Estimates, from a fitted model

# ML-estimated lattice constant a [nm]
Ni₃P₂Se₈ (space group #198) is 0.729
CeYRhGe₃ (cerium yttrium rhodium germanide) (space group #194) is 0.688
Gd3InY (space group Pm-3m) is 0.4892
Ta-Re compound Ta₀.₉₇Re₀.₀₃ (space group #229) is 0.3988
K5BiF8 (space group I-4m2) is 0.860
Cr1.21Te1.99Se0.01 (space group P-3) is 0.722
CuAl₀.₉Ga₀.₁O₂ (copper aluminum gallium oxide) (space group #166) is 0.3005
In1.07Se0.05S0.95 (space group P4/nmm) is 0.5410
BaCoSi (barium cobalt silicide) (space group #129) is 0.4247
Zr₃B₂N (space group #225) is 0.4809
FeSb₂H (space group #204) is 0.662
Yb5Si3NO12 (space group P63/m) is 1.032
La(SnNi)2 (space group P4/mbm) is 0.4522
K3CaH5 (space group P4/ncc) is 0.651
Tb4LiMnO8 (space group I4/mmm) is 0.673
TbSbPd₂ (space group #225) is 0.676